# Estimates from a network trained on simulations for known or invented materials (not calculations)

[an ML model of a dielectric-dependent hybrid + SOC] Ba₀.₅Sr₀.₅Zr₀.₅Ti₀.₅O₃–SrZr₀.₇₅Ti₀.₂₅O₃ heterointerface, coherently strained to (001)-oriented La₀.₅Y₀.₅ScO₃ (remark: this method failed a lab check): hole barrier from Ba₀.₅Sr₀.₅Zr₀.₅Ti₀.₅O₃ into SrZr₀.₇₅Ti₀.₂₅O₃ = 0.19 eV
[an ML model of a dielectric-dependent hybrid + SOC] SrSnO₃–BiAl₀.₂₅Sc₀.₇₅O₃ heterointerface, coherently strained to (001)-oriented BaTiO₃ (remark: this method failed a lab check): hole barrier from SrSnO₃ into BiAl₀.₂₅Sc₀.₇₅O₃ = -1.57 eV
[an ML model of a dielectric-dependent hybrid + SOC] NaNb₀.₅Sb₀.₅O₃–PbZrO₃ heterointerface, coherently strained to (001)-oriented PrScO₃ (remark: this method failed a lab check): hole barrier from NaNb₀.₅Sb₀.₅O₃ into PbZrO₃ = -1.13 eV
[an ML model of a dielectric-dependent hybrid + SOC] LaAl₀.₂₅In₀.₇₅O₃–K₀.₅Ag₀.₅NbO₃ heterointerface, coherently strained to (001)-oriented KTaO₃ (remark: this method failed a lab check): hole barrier from LaAl₀.₂₅In₀.₇₅O₃ into K₀.₅Ag₀.₅NbO₃ = -0.20 eV
[an ML model of a dielectric-dependent hybrid + SOC] CaZrO₃–BaZr₀.₂₅Ti₀.₇₅O₃ heterointerface, coherently strained to (001)-oriented CaHfO₃ (remark: this method failed a lab check): hole barrier from CaZrO₃ into BaZr₀.₂₅Ti₀.₇₅O₃ = -0.51 eV
[an ML model of a dielectric-dependent hybrid + SOC] AgTa0.25Sb0.75O3/SrHfO3 on KNb0.5Sb0.5O3(001) (remark: this method failed a lab check): hole barrier from AgTa₀.₂₅Sb₀.₇₅O₃ into SrHfO₃ = 0.80 eV
[an ML model of a dielectric-dependent hybrid + SOC] PbTiO3/Sr0.5Pb0.5ZrO3 on SrHf0.5Sn0.5O3(001) (remark: this method failed a lab check): hole barrier from PbTiO₃ into Sr₀.₅Pb₀.₅ZrO₃ = 0.12 eV
[an ML model of a dielectric-dependent hybrid + SOC] K₀.₅Na₀.₅TaO₃–KTaO₃ heterointerface, coherently strained to (001)-oriented SrZrO₃ (remark: this method failed a lab check): hole barrier from K₀.₅Na₀.₅TaO₃ into KTaO₃ = 0.02 eV
[an ML model of a dielectric-dependent hybrid + SOC] Ca₀.₅Pb₀.₅HfO₃–LaSc₀.₂₅Lu₀.₇₅O₃ heterointerface, coherently strained to (001)-oriented Sr₀.₅Pb₀.₅SnO₃ (remark: this method failed a lab check): hole barrier from Ca₀.₅Pb₀.₅HfO₃ into LaSc₀.₂₅Lu₀.₇₅O₃ = 0.60 eV
[an ML model of a dielectric-dependent hybrid + SOC] β-Al1.5In0.5O3/β-Al0.25In0.25Ga1.5O3 on β-Ga2O3(001) (remark: this method failed a lab check): hole barrier from β-Al₁.₅In₀.₅O₃ into β-Al₀.₂₅In₀.₂₅Ga₁.₅O₃ = -0.29 eV
[an ML model of a dielectric-dependent hybrid + SOC] SrZr₀.₅Ti₀.₅O₃–KNb₀.₂₅Sb₀.₇₅O₃ heterointerface, coherently strained to (001)-oriented BaSnO₃ (remark: this method failed a lab check): hole barrier from SrZr₀.₅Ti₀.₅O₃ into KNb₀.₂₅Sb₀.₇₅O₃ = 0.08 eV
[an ML model of a dielectric-dependent hybrid + SOC] La₀.₅Y₀.₅Al₀.₅Sc₀.₅O₃–PbSn₀.₂₅Ti₀.₇₅O₃ heterointerface, coherently strained to (001)-oriented CaZrO₃ (remark: this method failed a lab check): hole barrier from La₀.₅Y₀.₅Al₀.₅Sc₀.₅O₃ into PbSn₀.₂₅Ti₀.₇₅O₃ = -1.06 eV
[an ML model of a dielectric-dependent hybrid + SOC] β-Al₀.₅In₀.₅GaO₃–β-(Al₀.₇₅Ga₀.₂₅)₂O₃ heterointerface, coherently strained to (010)-oriented β-Ga₂O₃ (remark: this method failed a lab check): hole barrier from β-Al₀.₅In₀.₅GaO₃ into β-Al₁.₅Ga₀.₅O₃ = 0.35 eV
[an ML model of a dielectric-dependent hybrid + SOC] Ca₀.₅Pb₀.₅HfO₃–KTa₀.₇₅Nb₀.₂₅O₃ heterointerface, coherently strained to (001)-oriented Sr₀.₅Pb₀.₅Zr₀.₅Sn₀.₅O₃ (remark: this method failed a lab check): hole barrier from Ca₀.₅Pb₀.₅HfO₃ into KTa₀.₇₅Nb₀.₂₅O₃ = 0.79 eV
[an ML model of a dielectric-dependent hybrid + SOC] AgNbO₃–AgTaO₃ heterointerface, coherently strained to (001)-oriented PbZrO₃ (remark: this method failed a lab check): hole barrier from AgNbO₃ into AgTaO₃ = 0.25 eV
[an ML model of a dielectric-dependent hybrid + SOC] LaScO3/Ca0.5Pb0.5ZrO3 on SrTiO3(001) (remark: this method failed a lab check): hole barrier from LaScO₃ into Ca₀.₅Pb₀.₅ZrO₃ = -1.12 eV
[an ML model of a dielectric-dependent hybrid + SOC] BaZrO₃–K₀.₅Ag₀.₅TaO₃ heterointerface, coherently strained to (001)-oriented BaTiO₃ (remark: this method failed a lab check): hole barrier from BaZrO₃ into K₀.₅Ag₀.₅TaO₃ = -0.45 eV
[an ML model of a dielectric-dependent hybrid + SOC] PbGeO₃–AgTaO₃ heterointerface, coherently strained to (001)-oriented K₀.₅Ag₀.₅Ta₀.₇₅Sb₀.₂₅O₃ (remark: this method failed a lab check): hole barrier from PbGeO₃ into AgTaO₃ = 0.26 eV
[an ML model of a dielectric-dependent hybrid + SOC] β-(Al₀.₆₂₅Ga₀.₃₇₅)₂O₃–β-(Al₀.₇₅Ga₀.₂₅)₂O₃ heterointerface, coherently strained to (001)-oriented β-Ga₂O₃ (remark: this method failed a lab check): hole barrier from β-Al₁.₂₅Ga₀.₇₅O₃ into β-Al₁.₅Ga₀.₅O₃ = 0.09 eV
[an ML model of a dielectric-dependent hybrid + SOC] β-(Al₀.₂₅Ga₀.₇₅)₂O₃–β-AlIn₀.₅Ga₀.₅O₃ heterointerface, coherently strained to (010)-oriented β-Al₀.₅In₀.₂₅Ga₁.₂₅O₃ (remark: this method failed a lab check): hole barrier from β-Al₀.₅Ga₁.₅O₃ into β-AlIn₀.₅Ga₀.₅O₃ = 0.13 eV
[an ML model of a dielectric-dependent hybrid + SOC] β-AlGaO₃–β-AlIn₀.₅Ga₀.₅O₃ heterointerface, coherently strained to (001)-oriented β-Ga₂O₃ (remark: this method failed a lab check): hole barrier from β-AlGaO₃ into β-AlIn₀.₅Ga₀.₅O₃ = -0.17 eV
[an ML model of a dielectric-dependent hybrid + SOC] β-(Al₀.₃₇₅Ga₀.₆₂₅)₂O₃–β-AlIn₀.₅Ga₀.₅O₃ heterointerface, coherently strained to (001)-oriented β-Al₀.₂₅In₀.₂₅Ga₁.₅O₃ (remark: this method failed a lab check): hole barrier from β-Al₀.₇₅Ga₁.₂₅O₃ into β-AlIn₀.₅Ga₀.₅O₃ = -0.04 eV
[an ML model of a dielectric-dependent hybrid + SOC] NaNbO₃–LaScO₃ heterointerface, coherently strained to (001)-oriented LaGaO₃ (remark: this method failed a lab check): hole barrier from NaNbO₃ into LaScO₃ = -0.20 eV
[an ML model of a dielectric-dependent hybrid + SOC] β-Al0.25In0.5Ga1.25O3/β-Al1.5Ga0.5O3 on β-Al0.5In0.25Ga1.25O3(001) (remark: this method failed a lab check): hole barrier from β-Al₀.₂₅In₀.₅Ga₁.₂₅O₃ into β-Al₁.₅Ga₀.₅O₃ = 0.47 eV